Rough figures, taken from calculations and perturbed at random

Task: estimate the approximate HSE result for the La_Zr–La_Zr complex in monoclinic ZrO2 (space group P21/c).
Answer: E_bind (Fermi energy at the conduction band edge, energy released on pairing) 0.16 eV

Q: What does approximate HSE give for the V_O–F_O complex in rutile GeO2?
A: The E_bind (neutral pair from neutral constituents, energy released on pairing) is 0.54 eV.

Q: What does approximate HSE give for B on Si's site next to Pt on Si's site in diamond cubic Si (space group Fd-3m)?
A: The E_bind (B_Si′ + Pt_Si^{•} -> (B_Si–Pt_Si)^{×}, energy released on pairing) is -0.03 eV.

Task: estimate the approximate HSE result for the V_O–W_Hf complex in monoclinic HfO2.
Answer: E_bind (W_Hf′ + V_O^{×} -> (W_Hf–V_O)′, energy released on pairing) 1.07 eV

Q: What does approximate HSE give for O on As's site next to a vacancy of Al in zinc-blende AlAs (space group F-43m) (remark: v_Al can rearrange into a lower defect)?
A: The E_bind (O_As^{•} + V_Al′′′ -> (O_As–V_Al)′′, energy released on pairing) is 2.23 eV.

Q: What does approximate HSE give for Al on Zn's site next to Cl on S's site in zinc-blende ZnS (space group F-43m) (remark: Al_Zn–Cl_S(+2) is lower with its parts further apart)?
A: The E_bind (Fermi energy at mid-gap, energy released on pairing) is -0.5 eV.

Task: estimate the approximate HSE result for interstitial N next to interstitial N in wurtzite AlN (space group P63mc).
Answer: E_bind (Fermi energy at mid-gap, energy released on pairing) 1.57 eV

Q: What does approximate HSE give for the F_O–F_O complex in theta-Al2O3?
A: The E_bind (F_O′ + F_O′ -> (F_O–F_O)′′, energy released on pairing) is 0.77 eV.